Hf2Rh5PtB [Cm]
functional: ML-r²SCAN, quasi-harmonic to first order
mean linear thermal expansion coefficient at 300 K from r2SCAN: 8 10⁻⁶/K

ZrSe4 [P21], Cl_Se
functional: ML-r²SCAN with HSE06 band edges
remark: further charges may be stable
E(0/+1) - E_VBM: 0.5 eV